compound	space group	system	method	remark	result
CuAu(101) on MgBr$_2$(0001)	-	-	ML-r2SCAN+rVV10 with HSE06 band edges	this method failed a lab check	electron barrier 1.9 eV
amorphous Zr45Ti39Mg10Hf6 oxide	-	-	ML-r2SCAN+rVV10	a learned potential made the glass	density 5.0 g/cm³
BiSbTe$_3$	P2/m	nitrogen replacing tellurium, growth conditions most conducive to defect formation	ML-r2SCAN+rVV10 with HSE06 band edges	further charges may be stable	formation energy with Fermi level in mid gap 2.9 eV
RbY$_2$InSe$_4$	R$\bar{3}$m	-	ML-DFT-HSE06	-	estimated band gap 1.8 eV